Machine-learning estimates, not calculations

Cmcm TiSi2(021) deposited on R-3m Sb(0001)
functional: ML-r2SCAN+rVV10
separation work: 0.79 J/m2

P6/mmm YGa2(11-20) deposited on P4/mmm TiAlN2(001) [rock salt (100)]
functional: ML-r2SCAN+rVV10
separation work: 1.8 J/m2

Fm-3m NiO(100) on P4/nmm LaCuOS(001)
functional: ML-r2SCAN+rVV10
separation work: 1.36 J/m2

I41/amd Mo2N(001) on R-3 CrCl3(0001)
functional: ML-r2SCAN+rVV10
remark: this method failed a lab check: work of separation
separation work: 0.59 J/m2

Pa-3 ZnSe2(110) on R3m RbIO3(11-20)
functional: ML-r2SCAN+rVV10
separation work: 0.72 J/m2

P21/m MoTe2(001) on Pm-3m ZrIr3(110)
functional: ML-r2SCAN+rVV10
separation work: 2.05 J/m2

P6/mmm LaCu2(10-10) on Ibam Ba2ZnBi2(110)
functional: ML-r2SCAN+rVV10
remark: this method failed a lab check: work of separation
separation work: 1.02 J/m2

I41/amd YSi2(103) on Pm-3m CuAu3(111)
functional: ML-r2SCAN+rVV10
separation work: 2.11 J/m2